Fm-3m ScSb(100)/I4<sub>1</sub>/amd Sn(100) interface | ML-r2SCAN+rVV10 (remark: this method failed a lab check) | ideal work of separation: 0.85 J m⁻²
P-62m CaAgAs(10-10)/P6<sub>3</sub>/mmc Al<sub>5</sub>C<sub>3</sub>N(0001) interface | ML-r2SCAN+rVV10 (remark: this method failed a lab check) | ideal work of separation: 0.97 J m⁻²
R-3m RbLuO2(0001) on P-31m SrSb2O6(11-20) | ML-r2SCAN+rVV10 (remark: this method failed a lab check) | ideal work of separation: 0.62 J m⁻²
Fm-3m SrTe(100)/R-3m Ca<sub>2</sub>AsI(10-14) interface | ML-r2SCAN+rVV10 (remark: this method failed a lab check) | ideal work of separation: 0.62 J m⁻²